These calculated values have been blurred a little, so none is exact.

If approximate r²SCAN is used for substitutional Te on the P site at the In0.5Al0.5P/In0.5Ga0.5P(001) interface (0.78 × 10¹⁴ atoms per square centimeter), the resulting segregation energy (from the interior of In0.5Al0.5P) is -0.11 eV.
Property: upper bound on the migration barrier (in all three dimensions); system: migration of the Hf interstitial in LiTaO3 (R3c, rhombohedral, 4+ charge state); approximate r²SCAN value: 4.8 eV.
Q: What is the approximate HSE06 transition level below conduction band (+2/0) for an oxygen divacancy in Si2N2O (Cmc21)? A: about 5.7 eV.
The approximate HSE06 number for the metastable transition level above valence band (-2/-3) of a complex of F replacing O and P replacing Si in sinoite (Si2N2O) is 6.7 eV.
When a HfS2/ZrS2 heterobilayer (remark: this method failed a lab check: barrier for holes) is treated with approximate r2SCAN+rVV10 with HSE06 band edges, the hole barrier from the lower sheet into the upper is -0.15 eV.
Next is a complex of C replacing O and Ta replacing Hf in HfO2 (Pca21), where approximate HSE06 puts the binding energy (positive if they attract) (between neutral defects) at 2.41 eV.
[approximate HSE06 with spin–orbit coupling] The electron barrier from the first layer into the second for a MgS/MgSe0.1875S0.8125 heterostructure on GaAs(001) is about -0.05 eV.
According to approximate HSE06, the binding energy (positive if they attract) (between neutral defects) for S on P's site next to S on P's site in zinc-blende InP (F-43m) equals about -0.62 eV.
For a system consisting of Al solute in Ta at 800 K, the approximate r²SCAN segregation energy at the deepest site is -0.94 eV.
Approximate r2SCAN+rVV10 | Fm-3m Rh2P(111) on C2/m Lu2Si2O7(110) (remark: this method failed a lab check: work of separation) | work of separation | 0.5 J/m²
With the approximate r²SCAN functional, the segregation energy per defect for the B-doped W Σ7(123) grain boundary (interstitial site 1) works out to about -3.0 eV.
